Machine-learning estimates, not calculations

ML-predicted HSE06 predicts that a nearest-neighbor pair of a vacant oxygen site and phosphorus on the hafnium site in monoclinic HfO2 has an energy lowering upon pairing, P_Hf(-1) + v_O(0) → P_Hf–v_O(-1) of 1.23 eV.

ML-estimated HSE06 predicts that the C_Si-Cu_i complex in 4H-SiC has an equilibrium binding energy at the conduction band's bottom of 1.47 eV.